SiP2 [Pbam], Ge substitutional on P
functional: ML-HSE06 hybrid DFT
remark: further charges may be stable
ε(-1/0) − Ev: 0.91 eV

GaN covered by PScO3
functional: ML-r2SCAN with hybrid band edges
remark: a learned potential made the glass; this method failed a lab check
conduction-edge offset (PScO3 minus GaN): 3.33 eV

AuOCl [R-3]
functional: ML-r2SCAN meta-GGA
hole effective mass mh*: 4.4 m0

MoNi3 on CdZnTe2(110)
functional: ML-r2SCAN meta-GGA
interface energy E_int: 1.19 J m⁻²

Li3PS4 [I-42m], neutral Li monovacancy, Li-rich
functional: ML-r2SCAN meta-GGA
defect formation enthalpy ΔHf: 3.95 eV

amorphous Ga17Se83
functional: ML-r2SCAN with HSE06's shift
remark: a learned potential made the glass; this method failed a lab check
predicted Tauc optical gap: 1.33 eV

CsInSe2 [Fd-3m]
functional: ML-HSE06 hybrid DFT
predicted energy band gap: 1.94 eV

RbDyS2(11-20) on SnF3(100)
functional: ML-r2SCAN+rVV10 with HSE06 band edges
remark: 4f levels left out
hole barrier from RbDyS2 into SnF3: 1.60 eV